Properties predicted by machine learning for known or invented materials

Compound; Symmetry; System; Theory; Result
Mg deposited on CdTe(001); -; -; ML-r²SCAN; interface energy per unit area -0.41 J m⁻²
MoPt3P5; #64; (110)-oriented surface; an ML model of the study of adsorption in HSE06+D4 (starting from r²SCAN+rVV10's structures); HSE06-D4 Ead of H -0.64 eV
Cs4CuGaPo4; #23; -; ML-r²SCAN+rVV10; hole mass 1.78 m₀
Ba10SbP7; Amm2; (011) surface, from the bulk band edges; ML-HSE; valence band maximum below the vacuum level 2.69 eV